Compound	Method	Remark	Conduction-band offset (In0.25Al0.5625Ga0.1875As0.25Sb0.75 minus Al0.1875Ga0.8125Sb) [eV]
Al0.1875Ga0.8125Sb/In0.25Al0.5625Ga0.1875As0.25Sb0.75, coherently strained to (001)-oriented GaSb	ML-HSE06 with spin–orbit coupling	this method failed a lab check	0.08